Estimates for ideal, clean interfaces

At the surrogate r2SCAN+rVV10 level, the SrAg₅(0001) [P6/mmm]/Ti₃AlC(100) [Pm3̄m] interface shows a work of separation (WoS) of 2.23 J/m².
At the surrogate r2SCAN+rVV10 level, the ScPt₃(110) [Pm3̄m]/K₃Bi(101̄0) [P6₃/mmc] interface (remark: this method failed a lab check: work of separation) shows a work of separation (WoS) of 1.48 J/m².
At the surrogate r2SCAN+rVV10 level, Fm-3m Au(100) on I4/mmm Pt2Si(100) shows a work of separation (WoS) of 2.74 J/m².
At the surrogate r2SCAN+rVV10 level, the Sn(100) [I4₁/amd]/CdZnTe₂(112) [P4̄m2] [zincblende (110)] interface (remark: this method failed a lab check: work of separation) shows a work of separation (WoS) of 0.48 J/m².
According to surrogate r2SCAN+rVV10, Im-3m Ir3Ge7(110) on P4/mmm Sr2Nb5O9(001) has a work of separation (WoS) of 1.39 J/m².
At the surrogate r2SCAN+rVV10 level, the ZnPtF₆(011̄2) [R3̄]/BAs(110) [F4̄3m] interface shows a work of separation (WoS) of 1.06 J/m².
According to surrogate r2SCAN+rVV10, the Pt₂Si₃(0001) [P6₃/mmc]/Nb₃Sn(111) [Pm3̄n] interface has a work of separation (WoS) of 4.46 J/m².
At the surrogate r2SCAN+rVV10 level, the TiO₂(110) [P4₂/mnm]/BaH₂(001) [Pnma] interface shows a work of separation (WoS) of 0.97 J/m².
According to surrogate r2SCAN+rVV10, a film of Cu(001) on TiB(101) (FeB type) (remark: this method has passed no lab check, and failed one on pairs that react) has an interfacial cleavage energy of 3.2 J/m².
At the surrogate r2SCAN+rVV10 level, R-3c NaNO3(10-14) on I-42d AgGaS2(110) shows a work of separation (WoS) of 0.4 J/m².
At the surrogate r2SCAN+rVV10 level, the DyH₂(111) [Fm3̄m]/Ti₂C(111) [Fd3̄m] interface shows a work of separation (WoS) of 2.94 J/m².
At the surrogate r2SCAN+rVV10 level, a film of Zr(0001) on Ti-terminated CaTiO₃(010) (orthorhombic perovskite type) (remark: this method failed a lab check: a work of adhesion's change between two substrates) shows an interfacial cleavage energy of 2.85 J/m².
At the surrogate r2SCAN+rVV10 level, the Ti(0001) [P6₃/mmc]/TiB(101) [Pnma] interface shows a work of separation (WoS) of 5.57 J/m².
According to surrogate r2SCAN+rVV10, Pm-3m TiRu(100) on P63mc CdS(10-10) (remark: this method failed a lab check: work of separation) has a work of separation (WoS) of 1.96 J/m².
According to surrogate r2SCAN+rVV10, the HfN(100) [Fm3̄m]/Fe₃Al₂Si₄(021) [Cmcm] interface has a work of separation (WoS) of 2.61 J/m².
At the surrogate r2SCAN+rVV10 level, the Ba₃SnO(110) [Pm3̄m]/Nb₃B₄(001) [Immm] interface shows a work of separation (WoS) of 1.42 J/m².
At the surrogate r2SCAN+rVV10 level, the Ni₂Ge(001) [Pnma]/InP(110) [F4̄3m] interface (remark: this method failed a lab check: work of separation) shows a work of separation (WoS) of 2.31 J/m².
According to surrogate r2SCAN+rVV10, the Sn(101) [I4₁/amd]/TaAs₂(101̄) [C2/m] interface has a work of separation (WoS) of 1.12 J/m².
At the surrogate r2SCAN+rVV10 level, P4132 Ta3Al2C(100) on Immm CsO(011) (remark: this method failed a lab check: work of separation) shows a work of separation (WoS) of 0.96 J/m².
At the surrogate r2SCAN+rVV10 level, the YbIn(111) [Pm3̄m]/KPrTe₂(0001) [R3̄m] interface (remark: this method failed a lab check: work of separation) shows a work of separation (WoS) of 0.68 J/m².
At the surrogate r2SCAN+rVV10 level, the HfN(100) [Fm3̄m]/NbTe₂(201̄) [C2/m] interface shows a work of separation (WoS) of 1.56 J/m².
According to surrogate r2SCAN+rVV10, a film of Ca(001) on PtSi(210) (MnP type) (remark: this method has passed no lab check, and failed one on pairs that react) has an interfacial cleavage energy of 2.58 J/m².
According to surrogate r2SCAN+rVV10, the AuSn(0001) [P6₃/mmc]/ZnS(111)A [F4̄3m] interface (remark: this method failed a lab check: work of separation) has a work of separation (WoS) of 1.22 J/m².
According to surrogate r2SCAN+rVV10, a film of NiAl(110) on Hf-terminated HfB₂(0001) (aluminium diboride type) (remark: this method has passed no lab check, and failed one on pairs that react) has an interfacial cleavage energy of 4.19 J/m².